Y4Sc8Te3C6O3 (P-6m2) by ML-r2SCAN meta-GGA => elastic constant C12 75 GPa
W6InGe (P4/mmm) by ML-r2SCAN meta-GGA => elastic constant C12 176 GPa
Sr3Ti2RhO9 (P21) by ML-r²SCAN+U => elastic constant C12 112 GPa
La2PdPtSn4 (Amm2) by ML-r2SCAN meta-GGA => elastic constant C12 58 GPa
TaTiMnGe (F-43m) by ML-r2SCAN meta-GGA => elastic constant C12 142 GPa
GdMgRuB6 (P2/m) by ML-r2SCAN meta-GGA => elastic constant C12 90 GPa
SrAgGa2Ge (Imm2) by ML-r2SCAN meta-GGA => elastic constant C12 36 GPa
MgAg4Al2 (I4/mmm) by ML-r2SCAN meta-GGA => elastic constant C12 77 GPa
MgSeF6 (C2/c) by ML-r2SCAN meta-GGA => elastic constant C12 5 GPa
ScTi4Ge3N2 (R-3m) by ML-r2SCAN meta-GGA => elastic constant C12 96 GPa
Li2La15Sb12Te7 (Immm) by ML-r²SCAN+rVV10 => elastic constant C12 25 GPa
CoPd2S2 (Ibam) by ML-r2SCAN meta-GGA => elastic constant C12 96 GPa
V2Ag3AsH12F6 (P2_1) by ML-r2SCAN meta-GGA => elastic constant C12 25 GPa
Ca4Dy2Ga8Si3Ni11 (P1) by ML-r2SCAN meta-GGA => elastic constant C12 67 GPa
UMnAlRu (C2/c) by ML-r2SCAN meta-GGA => elastic constant C12 73 GPa
Ba3MnRh2Ga3 (P-62m) by ML-r2SCAN meta-GGA => elastic constant C12 31 GPa
Ba4Sr4CuAu3 (P2_1/m) by ML-r²SCAN+rVV10 => elastic constant C12 14 GPa
TaMgAl (Amm2) by ML-r2SCAN meta-GGA => elastic constant C12 62 GPa
Sr4AgAsAu2O12 (P-3m1) by ML-r2SCAN meta-GGA => elastic constant C12 83 GPa
Mg2Pd2Hf (C2/c) by ML-r2SCAN meta-GGA => elastic constant C12 80 GPa
ordered ZrGe0.75Si0.25 (P2_1/m) by ML-r2SCAN meta-GGA => elastic constant C12 70 GPa
Ag2HgGeSe2S2 (Fmm2) by ML-r²SCAN+rVV10 => elastic constant C12 35 GPa
La2FeAg6O9 (P-3m1) by ML-r2SCAN meta-GGA => elastic constant C12 85 GPa
Mg2ZnF6 (Pnnm) by ML-r2SCAN meta-GGA => elastic constant C12 47 GPa
FeV2Te3(PO4)6 (P1) by ML-r²SCAN+U => elastic constant C12 18 GPa
La2N (P4_2/mnm) by ML-r2SCAN meta-GGA => elastic constant C12 48 GPa
La2MgMnO6 (R-3) by ML-r²SCAN+U => elastic constant C12 113 GPa
Sr2ZnSbP (Cmc2_1) by ML-r²SCAN+rVV10 => elastic constant C12 25 GPa
Ti(PO4)F (C2/c) by ML-r2SCAN meta-GGA => elastic constant C12 24 GPa
YPd3Au2 (P6/mmm) by ML-r2SCAN meta-GGA => elastic constant C12 105 GPa
NbCoMgCu (F-43m) by ML-r2SCAN meta-GGA => elastic constant C12 98 GPa
La2Sc3Ge4 (P2_1/c) by ML-r2SCAN meta-GGA => elastic constant C12 50 GPa